Surrogate-model predictions

{"compound": "Ti(0001) on CoSi(110) (FeSi structure)", "method": "ML-r2SCAN+rVV10", "remark": "this method has passed no lab check, and failed one on pairs that react", "interfacial work of separation [J m-2]": 4.25}
{"compound": "hexagonal Ru(10-10)/C15 NdPt2(100)", "method": "ML-r2SCAN+rVV10", "interfacial work of separation [J m-2]": 3.97}